Machine-learning estimates, not calculations

compound & method & remark & result \\
\hline
P2$_{1}$/c Pt$_{5}$Se$_{4}$(001)/I4/mmm In(101) & estimated r2SCAN+rVV10 & - & interface separation energy 1.3 J/m^2 \\
Ce(001) on C-ended Ti3AlC(111) (antiperovskite structure) & estimated r2SCAN+rVV10 & this method has passed no lab check, and failed one on pairs that react & work of interfacial separation per unit area 3.4 J/m^2 \\
Pm$\bar{3}$m LaPd$_{3}$(100)/F$\bar{4}$3m CdSe(110) & estimated r2SCAN+rVV10 & this method failed a lab check: work of separation & interface separation energy 1.6 J/m^2 \\
I4/mmm NbGa$_{3}$(101)/P4$_{2}$/mnm MoO$_{2}$(001) & estimated r2SCAN+rVV10 & - & interface separation energy 1.7 J/m^2 \\
P6/mmm LaGa$_{2}$(0001)/Pm$\bar{3}$m YB$_{6}$(111) & estimated r2SCAN+rVV10 & - & interface separation energy 1.8 J/m^2 \\
Ta(110)/CuAl2-structured Ta$_{2}$Si(112) & estimated r2SCAN+rVV10 & this method has passed no lab check, and failed one on pairs that react & work of interfacial separation per unit area 4.7 J/m^2 \\
Pm$\bar{3}$m K$_{3}$AuO(100)/Fm$\bar{3}$m CaTe(100) & estimated r2SCAN+rVV10 & - & interface separation energy 0.4 J/m^2 \\
I4/mcm RbN3(001) on P42/mnm GeO2(100) & estimated r2SCAN+rVV10 & - & interface separation energy 0.7 J/m^2 \\
Pnma Ir$_{2}$Si(010)/I$\bar{4}$2m Cu$_{2}$HgGeS$_{4}$(110) & estimated r2SCAN+rVV10 & this method failed a lab check: work of separation & interface separation energy 1.8 J/m^2 \\
Fd$\bar{3}$m YIr$_{2}$(110)/P4mm PbTiO$_{3}$(100) & estimated r2SCAN+rVV10 & this method failed a lab check: work of separation & interface separation energy 2.2 J/m^2 \\
R-3m PdCoO2(01-15) on Pm-3m CsAu(110) & estimated r2SCAN+rVV10 & this method failed a lab check: work of separation & interface separation energy 1.1 J/m^2 \\
P6$_{3}$/mcm Zr$_{5}$Al$_{3}$C(0001)/Pm$\bar{3}$m CoAl(110) & estimated r2SCAN+rVV10 & - & interface separation energy 3.6 J/m^2 \\
P6$_{3}$/mmc Pt$_{2}$B(0001)/P3$_{1}$21 AlPO$_{4}$(0001) & estimated r2SCAN+rVV10 & this method failed a lab check: work of separation & interface separation energy 1.2 J/m^2 \\
Ibam Ti$_{6}$Ge$_{5}$(011)/P$\bar{6}$2m Pd$_{2}$Si(10$\bar{1}$0) & estimated r2SCAN+rVV10 & - & interface separation energy 3.5 J/m^2 \\
P6$_{3}$/mmc Hf$_{2}$S(0001)/Fm$\bar{3}$m MgO(100) & estimated r2SCAN+rVV10 & this method failed a lab check: work of separation & interface separation energy 1.3 J/m^2 \\
I$\bar{4}$2d CdGeAs$_{2}$(101)/P6$_{3}$/mmc MoSe$_{2}$(0001) & estimated r2SCAN+rVV10 & - & interface separation energy 0.2 J/m^2 \\
R$\bar{3}$m CdCl$_{2}$(0001)/P$\bar{3}$m1 CaMg$_{2}$As$_{2}$(0001) & estimated r2SCAN+rVV10 & - & interface separation energy 0.3 J/m^2 \\
Cmcm YGe(010)/P$\bar{6}$2m TaN(10$\bar{1}$1) & estimated r2SCAN+rVV10 & - & interface separation energy 2.6 J/m^2 \\
P4/mmm TiAl(001)/Cmcm ZrSi$_{2}$(010) & estimated r2SCAN+rVV10 & - & interface separation energy 5.1 J/m^2 \\
Fm-3m GeTe(100) on Pnnm CaCl2(100) & estimated r2SCAN+rVV10 & - & interface separation energy 0.3 J/m^2 \\
Fm$\bar{3}$m Co(100)/Pcca BiGaO$_{3}$(001) & estimated r2SCAN+rVV10 & this method failed a lab check: work of separation & interface separation energy 1.3 J/m^2 \\
P6$_{3}$/mmc Hf$_{3}$Al$_{3}$C$_{5}$(0001)/Pm$\bar{3}$m BaMoO$_{3}$(111) & estimated r2SCAN+rVV10 & - & interface separation energy 2.9 J/m^2 \\
I4/mcm Hf$_{2}$Si(001)/Pmc2$_{1}$ AlGaN$_{2}$(010) [wurtzite (10-10)] & estimated r2SCAN+rVV10 & this method failed a lab check: work of separation & interface separation energy 3.1 J/m^2 \\
Fd$\bar{3}$m LaPt$_{2}$(111)/Fd$\bar{3}$m Si(110) & estimated r2SCAN+rVV10 & this method failed a lab check: work of separation & interface separation energy 3 J/m^2 \\
Sb(0001)/FeSi-structured RhSi(110) & estimated r2SCAN+rVV10 & this method has passed no lab check, and failed one on pairs that react & work of interfacial separation per unit area 0.9 J/m^2 \\
Fm-3m PbSe(100) on Cm B4C(010) & estimated r2SCAN+rVV10 & - & interface separation energy 2.1 J/m^2 \\
P21/c MoO2(100) on P63/mmc Ti3Al(0001) & estimated r2SCAN+rVV10 & - & interface separation energy 3.8 J/m^2 \\
C2/m Pt$_{3}$Si(110)/Cmcm SrSn(001) & estimated r2SCAN+rVV10 & - & interface separation energy 2.1 J/m^2 \\
P2/c ScNbO4(110) on Cmc21 Cs2S3(010) & estimated r2SCAN+rVV10 & - & interface separation energy 0.4 J/m^2 \\
Pnma PtSi(011)/Fm$\bar{3}$m SrSe(100) & estimated r2SCAN+rVV10 & this method failed a lab check: work of separation & interface separation energy 0.8 J/m^2 \\
P$\bar{3}$m1 Mg$_{3}$Sb$_{2}$(0001)/P$\bar{3}$m1 CaZn$_{2}$P$_{2}$(10$\bar{1}$1) & estimated r2SCAN+rVV10 & - & interface separation energy 0.9 J/m^2 \\
I4/mmm Gd2BiO2(103) on Fm-3m Th(100) & estimated r2SCAN+rVV10 & - & interface separation energy 2.1 J/m^2 \\